{"compound": "Hf5Te4(110) on hexagonal niobium nitride (10-11)", "method": "ML-r²SCAN+rVV10", "remark": "this method failed a lab check", "work per unit area to separate the interface into two free surfaces [J/m²]": 2.21}